According to ML-r2SCAN with HSE06 band edges, the W/ZnO(0001) interface (remark: this method failed a lab check) has an n-type barrier height of -0.57 eV.